SrCu2BiSbPdS6 (P-1); ML-HSE06; estimated energy band gap: 1.4 eV
ZnAlPS (Pmn21); ML-G0W0 with spin-orbit coupling; estimated energy band gap: 3.4 eV